Estimated by a model fitted to DFT

| compound | case | theory | migration barrier [eV] |
|---|---|---|---|
| GaN | Re in interstitial configuration in the +3 charge state, wurtzite | ML-r2SCAN | 1.42 |